{"formula": "trigonal CdBi4Te7", "sg": "#164", "xc": "ML-r²SCAN", "κL (avg., isotopically pure, 300 K, r2SCAN-BTE) [W/(m K)]": 1.00}
{"formula": "cubic Be3ZnSe4", "sg": "#215", "case": "Zn-site Li (Li_{Zn})", "xc": "ML-r2SCAN with HSE06 band edges", "remark": "further charges may be stable", "(0/−) CTL above the VBM [eV]": 0.31}
{"formula": "SnSe monolayer on a 1T-TaSe2 electrode", "xc": "ML-r2SCAN+rVV10 with HSE06 band edges", "remark": "this method failed a lab check", "electron Schottky barrier [eV]": 1.45}
{"formula": "tetragonal TaRuO4", "sg": "#109", "case": "(110) surface", "xc": "ML-r²SCAN", "workfunction [eV]": 5.92}
{"formula": "P-3m1 Co2AlSi2(01-11) contact to R-3m RbNdS2(10-14)", "xc": "ML-r2SCAN+rVV10 with HSE06 band edges", "remark": "this method failed a lab check; 4f levels left out", "electron Schottky barrier [eV]": 0.87}
{"formula": "monoclinic Lu2OS2", "sg": "#14", "xc": "ML-r²SCAN", "remark": "without LO-TO splitting", "maximum zone-center phonon frequency (no LO-TO splitting) [cm⁻¹]": 546}
{"formula": "K0.5Ag0.5NbO3/LaAl0.5Ga0.5O3 heterojunction grown on SrGeO3(001)", "xc": "an ML model of a dielectric-dependent hybrid+SOC", "remark": "this method failed a lab check", "band offset VBM(K0.5Ag0.5NbO3) − VBM(LaAl0.5Ga0.5O3) [eV]": 0.65}
{"formula": "monoclinic Cu2Sr3Ge4", "sg": "#12", "xc": "ML-HSE", "estimated band gap [eV]": 0.00}
{"formula": "a-Al29.2La14.4O38.3N18", "xc": "ML-r²SCAN", "remark": "a learned potential made the glass", "static relative permittivity εr": 15.8}
{"formula": "defect chalcopyrite Al2ZnTe4", "xc": "ML-r²SCAN", "κL (avg., isotopically pure, 300 K, r2SCAN-BTE) [W/(m K)]": 6.3}
{"formula": "I4/mmm TiAl3(101)/Pnma La2TiO5(001) stack", "xc": "ML-r2SCAN+rVV10", "remark": "this method failed a lab check", "work of separation [J/m²]": 1.75}
{"formula": "orthorhombic GeOBr", "sg": "#59", "xc": "ML-r2SCAN+U+rVV10", "remark": "without LO-TO splitting", "maximum zone-center phonon frequency (no LO-TO splitting) [cm⁻¹]": 708}